These notes report only estimates from a machine-learned model of what the named methods would give, not calculations or measurements. Some random noise has been added.

When one Cl atom in an interstitial position at the plane of contact between amorphous Y0.8Al0.2O1.5 and Si(001) (remark: an idealized interface; a learned potential made the glass) is treated with estimated r2SCAN, the segregation energy per atom (most stable interface position minus a position inside the semiconductor) is about -5.49 eV.
Property: pair dissociation energy (energy needed to split the neutral pair into isolated neutral defects); system: monolayer MoTe2 with a single Ag adatom sitting right next to F substituting for Mo; estimated HSE06 value: 2.40 eV.
What does estimated r2SCAN give for the energy of segregation (dopant at the optimal interface site minus dopant in the semiconductor) of the Cu_i defect at the plane of contact between V and Ge(001) (remark: an idealized interface)? about -2.13 eV.
Applied to the complex formed when interstitial Ag joins a vacancy with one B on neighbouring lattice sites in silicon, estimated HSE06 gives the attachment energy (one extra neutral interstitial joining a neutral cluster, positive if bound) as about 4.7 eV.
We report the estimated HSE06 pair binding energy (energy of the isolated neutral defects minus that of the neutral pair) for the 1NN complex of a single Sc atom replacing Si with an interstitial B atom in Si (Fd-3m) as 4.2 eV.
Based on estimated HSE06, the defect-pair binding energy (all species neutral, positive for attraction) for the Ca-on-La substitution immediately neighbouring Ca substituting for Al in rhombohedral LaAlO3 is estimated at about 0.2 eV.
